# Approximate values from a learned model for known or invented materials (not calculations)

ML-r²SCAN with HSE06's shift run on Si-K-Na-O glass (cation ratio Si:K:Na = 65:26:9) (remark: a learned potential made the glass; this method failed a lab check) finished: estimated Tauc bandgap Eg = 5.92 eV
ML-r²SCAN with HSE06's shift run on amorphous Mo29La26Ti26Hf19 oxide (remark: a learned potential made the glass; this method failed a lab check) finished: estimated Tauc bandgap Eg = 4.12 eV
ML-r²SCAN with HSE06's shift run on Si28.5Zr4.8Al4Ca2.8O28.7N31.1 glass (remark: a learned potential made the glass; this method failed a lab check) finished: estimated Tauc bandgap Eg = 3.85 eV
ML-r²SCAN with HSE06's shift run on amorphous Nb48Pb31Si21 oxide (remark: a learned potential made the glass; this method failed a lab check) finished: estimated Tauc bandgap Eg = 4.05 eV
ML-r²SCAN with HSE06's shift run on germanium-arsenic-antimony-selenium glass (43 at.% Ge, 19 at.% As, 11 at.% Sb and 27 at.% Se) (remark: a learned potential made the glass; this method failed a lab check) finished: estimated Tauc bandgap Eg = 0.51 eV
ML-r²SCAN with HSE06's shift run on HZO glass (Hf:Zr = 97:3) (remark: a learned potential made the glass; this method failed a lab check) finished: estimated Tauc bandgap Eg = 5.43 eV
ML-r²SCAN with HSE06's shift run on Ta-Ti-Sr-O glass (cation ratio Ta:Ti:Sr = 65:21:14) (remark: a learned potential made the glass; this method failed a lab check) finished: estimated Tauc bandgap Eg = 4.43 eV
ML-r²SCAN with HSE06's shift run on Si16.9B14.4P5.5O51.2N12 glass (remark: a learned potential made the glass; this method failed a lab check) finished: estimated Tauc bandgap Eg = 5.81 eV
ML-r²SCAN with HSE06's shift run on Al-doped MgO glass (17 cation % Al) (remark: a learned potential made the glass; this method failed a lab check) finished: estimated Tauc bandgap Eg = 4.35 eV
ML-r²SCAN with HSE06's shift run on amorphous Ta54Al46 oxide (remark: a learned potential made the glass; this method failed a lab check) finished: estimated Tauc bandgap Eg = 4.88 eV
ML-r²SCAN with HSE06's shift run on Zr-Si-Al-O glass (cation ratio Zr:Si:Al = 75:19:6) (remark: a learned potential made the glass; this method failed a lab check) finished: estimated Tauc bandgap Eg = 5.27 eV
ML-r²SCAN with HSE06's shift run on W-Te-O glass (cation ratio W:Te = 51:49) (remark: a learned potential made the glass; this method failed a lab check) finished: estimated Tauc bandgap Eg = 3.63 eV
ML-r²SCAN with HSE06's shift run on amorphous Si44Al26Co16Nb14 oxide (remark: a learned potential made the glass; this method failed a lab check) finished: estimated Tauc bandgap Eg = 4.56 eV
ML-r²SCAN with HSE06's shift run on Hf-Lu-Sr-O glass (cation ratio Hf:Lu:Sr = 40:30:30) (remark: a learned potential made the glass; this method failed a lab check) finished: estimated Tauc bandgap Eg = 5.29 eV
ML-r²SCAN with HSE06's shift run on Al-Hf-Si-O glass (cation ratio Al:Hf:Si = 50:41:9) (remark: a learned potential made the glass; this method failed a lab check) finished: estimated Tauc bandgap Eg = 5.85 eV
ML-r²SCAN with HSE06's shift run on amorphous Hf72Al28 oxynitride with 76% N (remark: a learned potential made the glass; this method failed a lab check) finished: estimated Tauc bandgap Eg = 3.08 eV
ML-r²SCAN with HSE06's shift run on Al19.5Mg11.5B8.1Zr3.4O53.6N4 glass (remark: a learned potential made the glass; this method failed a lab check) finished: estimated Tauc bandgap Eg = 5.26 eV
ML-r²SCAN with HSE06's shift run on (Hf0.82Si0.15Ti0.03)O2 glass (remark: a learned potential made the glass; this method failed a lab check) finished: estimated Tauc bandgap Eg = 4.85 eV
ML-r²SCAN with HSE06's shift run on amorphous Si73Au27 oxynitride with 7% N (remark: a learned potential made the glass; this method failed a lab check) finished: estimated Tauc bandgap Eg = 4.23 eV
ML-r²SCAN with HSE06's shift run on Al26.1Pb7.5B6.6Si4O38.5N17.3 glass (remark: a learned potential made the glass; this method failed a lab check) finished: estimated Tauc bandgap Eg = 3.88 eV
ML-r²SCAN with HSE06's shift run on Mg-doped La2O3 glass (5 cation % Mg) (remark: a learned potential made the glass; this method failed a lab check) finished: estimated Tauc bandgap Eg = 4.85 eV
ML-r²SCAN with HSE06's shift run on Zr-Pb-Ba-O glass (cation ratio Zr:Pb:Ba = 53:43:4) (remark: a learned potential made the glass; this method failed a lab check) finished: estimated Tauc bandgap Eg = 3.25 eV
ML-r²SCAN with HSE06's shift run on amorphous Zr60Hf22Al18 oxide (remark: a learned potential made the glass; this method failed a lab check) finished: estimated Tauc bandgap Eg = 5.23 eV
ML-r²SCAN with HSE06's shift run on P-doped ZrO2 glass (24 cation % P) (remark: a learned potential made the glass; this method failed a lab check) finished: estimated Tauc bandgap Eg = 5.27 eV